Machine-learning estimates, not calculations

Q: What does ML-predicted r²SCAN+rVV10 give for Ta2Se(001) [P4/nmm] deposited on ZrB12(100) [Fm-3m]?
A: The work of separation is 0.66 J/m².

Task: estimate the ML-predicted r²SCAN+rVV10 result for Mo3Al2C(110) [P4132] deposited on BiPO4(10-10) [P3121] (remark: this method failed a lab check: work of separation).
Answer: work of separation 1.86 J/m²

Task: estimate the ML-predicted r²SCAN+rVV10 result for I4/mmm TiAl3(001) on P63/mcm Ti5Si3(10-10).
Answer: work of separation 3.7 J/m²

Task: estimate the ML-predicted r²SCAN+rVV10 result for Pm-3m ThRh3(100) on Fdd2 Sr3As4(110) (remark: this method failed a lab check: work of separation).
Answer: work of separation 3.53 J/m²

Q: What does ML-predicted r²SCAN+rVV10 give for P4/mmm TiAl(110) on P63/mmc Nb2GaC(0001)?
A: The work of separation is 4.45 J/m².

Q: What does ML-predicted r²SCAN+rVV10 give for Co2MnSn(111) [Fm-3m] deposited on HfB2(0001) [P6/mmm]?
A: The work of separation is 5.01 J/m².

Q: What does ML-predicted r²SCAN+rVV10 give for InTe(100) [Fm-3m] deposited on LaYO3(100) [Pnma] (remark: this method failed a lab check: work of separation)?
A: The work of separation is 0.74 J/m².

Q: What does ML-predicted r²SCAN+rVV10 give for Mg3NF3(100) [Pm-3m] deposited on BaCu2Se2(100) [Pnma]?
A: The work of separation is 1.21 J/m².

Q: What does ML-predicted r²SCAN+rVV10 give for P6/mmm LaCu2(0001) on Fm-3m PaN(111)?
A: The work of separation is 3.15 J/m².

Task: estimate the ML-predicted r²SCAN+rVV10 result for Ac(100) [Fm-3m] deposited on SrHBr(001) [P4/nmm] (remark: this method failed a lab check: work of separation).
Answer: work of separation 0.35 J/m²

Q: What does ML-predicted r²SCAN+rVV10 give for I4/mmm Hf3Te2(001) on Fm-3m ScB12(111)?
A: The work of separation is 0.47 J/m².

Q: What does ML-predicted r²SCAN+rVV10 give for ZrN(100) [Fm-3m] deposited on YPt3(110) [Pm-3m]?
A: The work of separation is 3.19 J/m².

Q: What does ML-predicted r²SCAN+rVV10 give for Ta(110) on a ThO2(111) (fluorite structure) substrate (remark: this method failed a lab check: a work of adhesion's change between two substrates)?
A: The work of separation is 1.54 J/m².

Q: What does ML-predicted r²SCAN+rVV10 give for C(0001) [P63/mmc] deposited on HoMg(110) [Pm-3m]?
A: The work of separation is 1.04 J/m².

Q: What does ML-predicted r²SCAN+rVV10 give for Fddd Ag2SO4(001) on Pna21 MgGeN2(010)?
A: The work of separation is 1.22 J/m².

Q: What does ML-predicted r²SCAN+rVV10 give for LaNi2(111) [Fd-3m] deposited on RbHoS2(10-14) [R-3m] (remark: this method failed a lab check: work of separation)?
A: The work of separation is 1.21 J/m².

Q: What does ML-predicted r²SCAN+rVV10 give for LaCu2(0001) [P6/mmm] deposited on La4Ti3O12(0001) [R-3] (remark: this method failed a lab check: work of separation)?
A: The work of separation is 1.23 J/m².

Task: estimate the ML-predicted r²SCAN+rVV10 result for WB2(0001) [P63/mmc] deposited on Co2MnGa(111) [Fm-3m].
Answer: work of separation 5.36 J/m²

Q: What does ML-predicted r²SCAN+rVV10 give for ScPt3(100) [Pm-3m] deposited on HfC(100) [Fm-3m]?
A: The work of separation is 3.23 J/m².

Q: What does ML-predicted r²SCAN+rVV10 give for YCo5(0001) [P6/mmm] deposited on ThNi2(0001) [P6/mmm]?
A: The work of separation is 4.06 J/m².

Q: What does ML-predicted r²SCAN+rVV10 give for MoO2(10-1) [P21/c] deposited on Co2Si(001) [Pnma]?
A: The work of separation is 1.88 J/m².

Q: What does ML-predicted r²SCAN+rVV10 give for Cu(110) [Fm-3m] deposited on ScGe2(010) [Cmcm]?
A: The work of separation is 2.67 J/m².

Q: What does ML-predicted r²SCAN+rVV10 give for I4/mcm CuAl2(101) on P6/mmm Li3N(11-20) (remark: this method failed a lab check: work of separation)?
A: The work of separation is 2.27 J/m².

Q: What does ML-predicted r²SCAN+rVV10 give for Ir(001) on a BeAl2O4(101) (olivine structure) substrate (remark: this method failed a lab check: a work of adhesion's change between two substrates)?
A: The work of separation is 1.59 J/m².